According to ML-r2SCAN with HSE06 band edges, an IrSn2 contact to Ge(110) (remark: this method failed a lab check) has a barrier height Φ_Bn of 0.67 eV.
According to ML-r2SCAN+rVV10 with HSE06 band edges, the Pt(001)–GeO2(101) (rutile structure) interface has a barrier height Φ_Bn of 1.10 eV.
According to ML-r²SCAN, Hf2Ni2P3 (space group Cmce, no. 64) has a predicted band gap of 0.00 eV.
At the ML-r2SCAN+rVV10 level, the BiOBr monolayer/Bi(01-12) interface shows an unrelaxed work of separation W_sep of 0.25 J m-2.
At the ML-HSE level, a B substitutional on Cu in stannite Cu2CdSnTe4 (remark: further charges may be stable) shows a donor level (0/+) above E_v of 0.54 eV.
At the ML-r²SCAN level, RbCdZn2(BO3)2F(11-20) (space group P-31c, no. 163) (from the bulk band edges) shows an ionization potential of 6.89 eV.
According to an ML model of a dielectric-dependent hybrid + spin-orbit coupling, a KTaO3/LaScO3 heterostructure on PrScO3(001) (remark: this method failed a lab check) has a valence band offset E_v(KTaO3) − E_v(LaScO3) of 0.02 eV.
At the ML-r2SCAN+D4 level, the (001) surface of Mg2H3Cl15 (space group Pnma) shows an E_surf of 0.11 J m-2.